Machine-learning estimates, not calculations

Crystal; Case; Theory; Remark; E(0/-1) − E_VBM [eV]
rutile SnO2; 1NN complex of the Mg_Sn substitutional defect with a single Ca atom replacing Sn; estimated HSE06; shallow levels aren't counted; 1.15